Estimated by a model fitted to DFT

ML-r²SCAN+rVV10 run on CoAl(100) with an YGe(010) overlayer finished: work of separation = 3.97 J/m²
ML-r²SCAN+rVV10 run on Ta(110)/layered boron nitride-structured BN(0001) interface (remark: this method failed its lab check) finished: work of separation = 0.43 J/m²
ML-r²SCAN+rVV10 run on Zn(0001)/B-terminated HfB2(0001) interface (remark: this method has passed no lab check, and failed one on pairs that react) finished: work of separation = 2.32 J/m²
ML-r²SCAN+rVV10 run on CaO(100) with a Co2MnGa(110) overlayer (remark: this method failed a lab check: work of separation) finished: work of separation = 1.1 J/m²
ML-r²SCAN+rVV10 run on Pnnm PtGe2(010) on Fd-3m Si(100) (remark: this method failed a lab check: work of separation) finished: work of separation = 2.11 J/m²
ML-r²SCAN+rVV10 run on Pm-3m YAg(110) on R-3m Sr2NI(0001) (remark: this method failed a lab check: work of separation) finished: work of separation = 0.45 J/m²
ML-r²SCAN+rVV10 run on TaN(10-10) (P-62m) with a Cu3Al(100) overlayer finished: work of separation = 3.32 J/m²
ML-r²SCAN+rVV10 run on R-3m Sb(0001) on F-43m ZnTe(111)B (remark: this method failed a lab check: work of separation) finished: work of separation = 0.37 J/m²
ML-r²SCAN+rVV10 run on ScPt(110) with a VIr3(100) overlayer finished: work of separation = 4.38 J/m²
ML-r²SCAN+rVV10 run on Pnna BiTaO4(010) on R-3m RbHoS2(10-14) finished: work of separation = 0.48 J/m²
ML-r²SCAN+rVV10 run on GdAlO3(001) with a Ba3GeO(010) overlayer finished: work of separation = 0.89 J/m²
ML-r²SCAN+rVV10 run on hexagonal C(0001) with an Au(100) overlayer finished: work of separation = 0.49 J/m²
ML-r²SCAN+rVV10 run on BP(110) with a V3Si(110) overlayer (remark: this method failed a lab check: work of separation) finished: work of separation = 4.16 J/m²
ML-r²SCAN+rVV10 run on cubic La(100) with a Fe3Al(100) overlayer finished: work of separation = 2.76 J/m²
ML-r²SCAN+rVV10 run on Amm2 KNbO3(100) on Cmcm AgCuS(010) finished: work of separation = 0.32 J/m²
ML-r²SCAN+rVV10 run on Pm-3m FeRh(110) on P21/m TaSe3(001) finished: work of separation = 1.87 J/m²
ML-r²SCAN+rVV10 run on CaWO4(112) with a SiO2(110) (I-42d) overlayer finished: work of separation = 1.5 J/m²
ML-r²SCAN+rVV10 run on Pm-3m ZrRu(110) on P4/mmm Ca3BN3(110) (remark: this method failed a lab check: work of separation) finished: work of separation = 1.8 J/m²
ML-r²SCAN+rVV10 run on cubic HfO2(111) with a RuAl(100) overlayer (remark: this method failed a lab check: work of separation) finished: work of separation = 2 J/m²
ML-r²SCAN+rVV10 run on P63/mmc Tb(10-10) on P42/mnm MgF2(101) (remark: this method failed a lab check: work of separation) finished: work of separation = 0.79 J/m²
ML-r²SCAN+rVV10 run on Cu3Au(111)/polar orthorhombic hafnia-structured ZrO2(110) interface (remark: this method failed a lab check: a work of adhesion's change between two substrates) finished: work of separation = 1.22 J/m²
ML-r²SCAN+rVV10 run on Ba2Bi2O5(011) with a tetragonal GeO2(110) overlayer finished: work of separation = 0.87 J/m²
ML-r²SCAN+rVV10 run on Fd-3m YPt2(111) on Pm-3m HfRu(111) finished: work of separation = 3.82 J/m²
ML-r²SCAN+rVV10 run on Fm-3m ZrB12(111) on Fd-3m TiW(100) [bcc (100)] finished: work of separation = 5.59 J/m²
ML-r²SCAN+rVV10 run on LiC(112) with an α-W(111) overlayer (remark: this method failed a lab check: work of separation) finished: work of separation = 2.19 J/m²
ML-r²SCAN+rVV10 run on Pa-3 PdAs2(100) on Fm-3m ThGe(100) finished: work of separation = 2.04 J/m²
ML-r²SCAN+rVV10 run on P63/mmc Ti2AlC(0001) on Pnma CaTiO3(001) (remark: this method failed a lab check: work of separation) finished: work of separation = 2.72 J/m²
ML-r²SCAN+rVV10 run on V(110)/B-terminated W2B(001) interface (remark: this method has passed no lab check, and failed one on pairs that react) finished: work of separation = 5.73 J/m²
ML-r²SCAN+rVV10 run on LaN(100) with an YZn(100) overlayer (remark: this method failed a lab check: work of separation) finished: work of separation = 1.62 J/m²
ML-r²SCAN+rVV10 run on Co2MnAl(100) with a TaC(100) overlayer finished: work of separation = 3.16 J/m²
ML-r²SCAN+rVV10 run on PtGeSe(010) with a LaMg(100) overlayer (remark: this method failed a lab check: work of separation) finished: work of separation = 2.2 J/m²
ML-r²SCAN+rVV10 run on CaSe(100) with a SrCaGe(001) overlayer finished: work of separation = 0.62 J/m²